{"formula": "Cs2NpRuN3O15", "sg": "P1, triclinic", "xc": "ML-DFT-r2SCAN", "remark": "without LO-TO splitting", "highest-frequency Γ mode without LO–TO splitting [cm⁻¹]": 1450}